These calculated values have been blurred a little, so none is exact

Gallium replacing silicon adjacent to gallium replacing silicon in zinc-blende SiGe (alloy with ordered site occupancy) was studied in approximate DFT-HSE06, where its association energy for Ga_{Si}^{-1} + Ga_{Si}^{-1} + 2 h⁺ ⇌ (Ga_{Si}-Ga_{Si})^{0} (energy released on pairing) equals 0.27 eV. Within approximate DFT-HSE06, lanthanum replacing hafnium adjacent to yttrium replacing hafnium in o-HfO2 (Pca2_1, no. 29) is found to have an association energy for La_{Hf}^{0} + Y_{Hf}^{0} ⇌ (La_{Hf}-Y_{Hf})^{0} (energy released on pairing) of 0.72 eV. Carbon replacing oxygen adjacent to interstitial hydrogen in low quartz (SiO2) was studied in approximate DFT-HSE06, where its association energy for C_{O}^{-1} + H_{i}^{+1} ⇌ (C_{O}-H_{i})^{0} (energy released on pairing) equals 4.55 eV. Phosphorus replacing silicon adjacent to interstitial nitrogen in 4H-SiC (P6_3mc, no. 186) was studied in approximate DFT-HSE06 (remark: N_i can rearrange into a lower defect), where its association energy for Fermi energy at the valence band edge (energy released on pairing) equals -0.31 eV. Within approximate DFT-HSE06, carbon replacing aluminum adjacent to carbon replacing aluminum in alpha-Al2O3 (R-3c, no. 167) is found to have an association energy for C_{Al}^{-1} + C_{Al}^{-1} ⇌ (C_{Al}-C_{Al})^{-2} (energy released on pairing) of 4.48 eV. Germanium replacing aluminum adjacent to magnesium replacing aluminum in 2H-AlN was studied in approximate DFT-HSE06, where its association energy for Ge_{Al}^{-1} + Mg_{Al}^{-1} ⇌ (Ge_{Al}-Mg_{Al})^{-2} (energy released on pairing) equals 0.07 eV. Boron at a substitutional site adjacent to a carbon vacancy in cubic diamond (C) was studied in approximate DFT-HSE06, where its association energy for B_{C}^{-1} + V_{C}^{0} ⇌ (B_{C}-V_{C})^{-1} (energy released on pairing) equals 1.07 eV. Within approximate DFT-HSE06, Mg on Sc's site next to N on O's site in cubic Sc2O3 (Ia-3) is found to have an association energy for Mg_{Sc}^{-1} + N_{O}^{-1} ⇌ (Mg_{Sc}-N_{O})^{-2} (energy released on pairing) of -0.3 eV. Lanthanum replacing strontium adjacent to scandium replacing titanium in tetragonal SrTiO3 (I4/mcm, no. 140) was studied in approximate DFT-HSE06 (remark: sensitive to the host's soft mode; the perfect host can distort, which the reference lacks), where its association energy for neutral defects (energy released on pairing) equals 3.75 eV. Within approximate DFT-HSE06, boron at a substitutional site adjacent to interstitial fluorine in alpha-Ge is found to have an association energy for B_{Ge}^{-1} + F_{i}^{+1} ⇌ (B_{Ge}-F_{i})^{0} (energy released on pairing) of 0.66 eV. A vacancy on the oxygen sublattice adjacent to interstitial hydrogen in wurtzite BeO was studied in approximate DFT-HSE06, where its association energy for neutral defects (energy released on pairing) equals 3.33 eV. Within approximate DFT-HSE06, Si on Ga's site next to interstitial H in beta-Ga2O3 (C2/m) is found to have an association energy for Fermi energy at the conduction band edge (energy released on pairing) of 0.24 eV. Within approximate DFT-HSE06, oxygen replacing arsenic adjacent to tellurium replacing arsenic in zinc-blende GaAs (F-43m, no. 216) (remark: the host may rearrange around O_As–Te_As(0); the host may rearrange around O_As(-1)) is found to have an association energy for Fermi energy at the conduction band edge (energy released on pairing) of 1.11 eV. Aluminum replacing silicon adjacent to yttrium replacing hafnium in hafnon (HfSiO4) was studied in approximate DFT-HSE06, where its association energy for Al_{Si}^{-1} + Y_{Hf}^{-1} ⇌ (Al_{Si}-Y_{Hf})^{-2} (energy released on pairing) equals -0.71 eV. Li on Ga's site next to Zn on Ga's site in wurtzite GaN (P63mc) was studied in approximate DFT-HSE06 (remark: the host may rearrange around Li_Ga–Zn_Ga(0)), where its association energy for Li_{Ga}^{0} + Zn_{Ga}^{0} ⇌ (Li_{Ga}-Zn_{Ga})^{0} (energy released on pairing) equals 1.09 eV. Within approximate DFT-HSE06, a vacancy of O next to a vacancy of Zr in monoclinic ZrO2 (P21/c) (remark: v_Zr can rearrange into a lower defect) is found to have an association energy for V_{O}^{+1} + V_{Zr}^{-4} ⇌ (V_{O}-V_{Zr})^{-3} (energy released on pairing) of 1.76 eV. Within approximate DFT-HSE06, magnesium replacing indium adjacent to tin replacing indium in zinc-blende InP (F-43m, no. 216) is found to have an association energy for neutral defects (energy released on pairing) of 1.7 eV. A vacancy of O next to interstitial H in cubic Y2O3 (Ia-3) was studied in approximate DFT-HSE06 (remark: the atom fills the vacancy), where its association energy for V_{O}^{+2} + H_{i}^{-1} ⇌ (V_{O}-H_{i})^{+1} (energy released on pairing) equals 2.59 eV. Within approximate DFT-HSE06, tin at a substitutional site adjacent to tellurium at a substitutional site in diamond cubic Si is found to have an association energy for Sn_{Si}^{0} + Te_{Si}^{+2} ⇌ (Sn_{Si}-Te_{Si})^{+2} (energy released on pairing) of 0.26 eV. Scandium replacing hafnium adjacent to yttrium replacing hafnium in HfZrO4 (Pc, no. 7) (alloy with ordered site occupancy) was studied in approximate DFT-HSE06 (remark: the host may rearrange around Sc_Hf–Y_Hf(+2); the host may rearrange around Sc_Hf(+1); the host may rearrange around Y_Hf(+1)), where its association energy for Sc_{Hf}^{+1} + Y_{Hf}^{+1} ⇌ (Sc_{Hf}-Y_{Hf})^{+2} (energy released on pairing) equals 0.74 eV. Within approximate DFT-HSE06, aluminum replacing silicon adjacent to carbon replacing nitrogen in β-Si3N4 is found to have an association energy for Fermi energy at the conduction band edge (energy released on pairing) of -1.34 eV. Strontium replacing lanthanum adjacent to a vacancy on the oxygen sublattice in hexagonal La2O3 (P-3m1, no. 164) was studied in approximate DFT-HSE06, where its association energy for Fermi energy at the conduction band edge (energy released on pairing) equals -0.28 eV. Within approximate DFT-HSE06, S on As's site next to a vacancy of As in CuAu-I ordered InGaAs2 (P-4m2) (an ordered alloy) is found to have an association energy for neutral defects (energy released on pairing) of -0.16 eV. Chlorine replacing tellurium adjacent to chlorine replacing tellurium in zinc-blende ZnTe was studied in approximate DFT-HSE06 (remark: the host may rearrange around Cl_Te–Cl_Te(0)), where its association energy for neutral defects (energy released on pairing) equals 1.58 eV. Tin replacing indium adjacent to zinc replacing indium in cubic In2O3 was studied in approximate DFT-HSE06, where its association energy for Sn_{In}^{+1} + Zn_{In}^{-1} ⇌ (Sn_{In}-Zn_{In})^{0} (energy released on pairing) equals 0.65 eV. Within approximate DFT-HSE06, lanthanum replacing calcium adjacent to lanthanum replacing calcium in cubic CaF2 is found to have an association energy for La_{Ca}^{0} + La_{Ca}^{+1} ⇌ (La_{Ca}-La_{Ca})^{+1} (energy released on pairing) of 0.01 eV. Cl on O's site next to Na on Cu's site in Cu2O (Pn-3m) was studied in approximate DFT-HSE06, where its association energy for Cl_{O}^{+1} + Na_{Cu}^{0} ⇌ (Cl_{O}-Na_{Cu})^{+1} (energy released on pairing) equals 0.74 eV.